Estimated by a model fitted to DFT

Task: estimate the ML-predicted HSE06 result for K in place of one Zn atom paired with a Sn_Zn substitution in zinc-blende ZnS (F-43m) (remark: shallow levels aren't counted).
Answer: transition level below conduction band (+1/-1) 1.03 eV

Task: estimate the ML-HSE06 result for a nearest-neighbor pair of interstitial O and Si substituting for O in monoclinic ZrO2 (P21/c) (remark: shallow levels aren't counted).
Answer: ε(+2/0) measured down from the conduction band edge 1.86 eV